Rough figures, taken from calculations and perturbed at random.

Within the approximate r²SCAN approximation, the migration energy (Em) for three-dimensional transport for interstitial chromium (Cr_i) diffusion in diamond-cubic C (charge state 0) (remark: At the highest saddle the closed shell isn't the lowest electronic state) takes the value about 3.71 eV.
For Ag migration by the interstitial mechanism in LiTaO3 (R3c, rhombohedral, charge +1), the migration energy (Em) for three-dimensional transport expected from approximate r²SCAN is 1.65 eV.
Estimated barrier to migration along, but not necessarily only along, [1 0 -1] for interstitial aluminum (Al_i) diffusion in diamond-cubic Si (charge state +1) (approximate HSE): 1.16 eV.
Here the migration energy barrier along the [0 0 1] direction for interstitial titanium (Ti_i) diffusion in zircon-type HfSiO4 (charge state +4) (remark: r2SCAN's barrier changed by +0.55 eV from the smaller supercell to the larger, so it may not be converged in the cell's size) is given by approximate r²SCAN as about 1.33 eV.
The value we adopt for the approximate HSE migration energy barrier along the [1 0 1] direction of interstitial titanium (Ti_i) diffusion in monoclinic ZrO2 (charge state +2) (remark: If the spin changes on the way, to 2 unpaired electrons, the barrier in HSE06 could be as low as 2.35 eV) is about 2.5 eV.
With approximate HSE, the migration energy (Em) for three-dimensional transport for interstitial silicon (Si_i) diffusion in zinc-blende AlAs (charge state 0) (remark: At the highest saddle the closed shell isn't the lowest electronic state; If the spin changes on the way, to 2 unpaired electrons, the barrier in r2SCAN could be as low as 0.52 eV) is about 0.40 eV.
The approximate r²SCAN data give the migration energy barrier along the [0 0 1] direction for interstitial palladium (Pd_i) diffusion in rutile SnO2 (charge state +2) as 1.36 eV.
Approximate HSE migration energy barrier along the [0 1 1] direction for interstitial gallium (Ga_i) diffusion in diamond-cubic C (charge state +1): 3.84 eV.
For interstitial iron (Fe_i) diffusion in rhombohedral LiTaO3 (charge state +3, unpaired electrons: 5) (remark: If the spin changes on the way, to 3 unpaired electrons, the barrier in r2SCAN could be as low as 2.51 eV), the migration energy (Em) for three-dimensional transport at the approximate r²SCAN level of theory is 2.57 eV.
We report the approximate r²SCAN migration energy (Em) for three-dimensional transport for Mo migration by the vacancy mechanism in TaC (Fm-3m, rock-salt, on Ta's site, paired with a vacancy of Ta) (remark: The lowest form has the vacancy as far from the guest as the definition allows, so they may repel, and be kept together only by the definition) as 5.3 eV.
With approximate r²SCAN, the migration barrier in the (0 0 1) plane for Ti migration by the interstitial mechanism in WS2 (P63/mmc, bulk 2H, charge +1, unpaired electrons: 3) is about 0.55 eV.
For interstitial tantalum (Ta_i) diffusion in ordered ferroelectric Hf0.5Zr0.5O2 (charge state +5) (remark: The r2SCAN search in the smaller supercell gave a path whose top lies 0.3 eV above this path's highest saddle in that same cell; r2SCAN's barrier changed by -0.65 eV from the smaller supercell to the larger, so it may not be converged in the cell's size), the approximate HSE migration energy barrier along the [1 0 -1] direction is about 2.24 eV.
With the approximate HSE functional, the migration energy barrier along the [0 0 1] direction for interstitial chromium (Cr_i) diffusion in polar orthorhombic HfO2 (charge state +3, unpaired electrons: 3) works out to about 2.80 eV.
